At the ML-DFT (r2SCAN) level, Hf2V6Te4Se7 (P1) shows a magnetisation of 0.003 T.

At the ML-DFT (r2SCAN) level, TiFeC2 (Fm-3m) shows a magnetisation of 0.015 T.

According to ML-DFT (r2SCAN), VPdRhO6 (P-31c) has a magnetisation of 0.107 T.

At the ML-DFT (r2SCAN) level, Zn4NiS8 (C2/m) shows a magnetisation of 0.002 T.